Properties predicted by machine learning for materials that may not exist (not first-principles results)

LiCa3P2H in Pnma, No. 62
functional: ML-HSE06 hybrid DFT
estimated Eg: 2.19 eV